Estimated by a model fitted to DFT

estimated r²SCAN+rVV10 run on HfN(100) on Mo₂N(100) finished: work of separation = 2.66 J/m²
estimated r²SCAN+rVV10 run on Ta₅Ge₃(110) on YCo₅(101̄0) finished: work of separation = 4.95 J/m²
estimated r²SCAN+rVV10 run on Immm CsO(010) on P63mc CdSe(0001)A finished: work of separation = 0.64 J/m²
estimated r²SCAN+rVV10 run on I-4 ZnGa2S4(100) on Fm-3m SrO(100) finished: work of separation = 0.37 J/m²